hafnium ditelluride (C2/m); ML-r²SCAN+rVV10; imaginary part of the dielectric function at 633 nm: 15.1
Ni2CoSi (Fm-3m); ML-r²SCAN; interconnect figure of merit ρλ: 9.3 ×10⁻¹⁶ Ω m²